Estimates, from a fitted model

For each compound: ML-estimated melting point [K]; ML-estimated linear thermal expansion coefficient [10⁻⁶/K]
Te6I4O2: 646 26
CdTeWO6 (space group P-421m): 1120 12
PtAlCl4: 565 23
Ge0.3Sn0.7O2: 1848 4.7
RbSeCeN: 1452 14
Si2H6C3Br4: 362 29
Zr5Ga3: 1932 10
Ca2La6Ti2WO18: 2131 10
YbAl: 1253 19
Cs3BCl6: 638 38
ErSi2 (space group Fd-3m): 1623 13
GdTmSi2O7: 2025 4.8
B3AsP2: 2178 3.3
CoCl3 (space group Pm-3n): 521 24
Mg2Ag: 865 24
Ge5Te6: 767 16
CeO: 2909 12
RbCuF3: 1055 20
Ir0.95Ru0.05O2: 1800 4.6
In2Ni: 1048 16
Ni3As: 1216 14
Y2AgGePb2I7: 846 22
NaZnH3: 512 33
Ge2Bi: 605 14
Sm2YRhO6: 2275 9
Pr3S2NO: 1896 10
MgLi2 (space group P6/mmm): 568 38
Rb2In7: 704 26
Pt6Al5 (space group P21/m): 1689 11
KGeI3: 625 30
Na2Ca: 500 48
GdCuP2Se6: 1071 13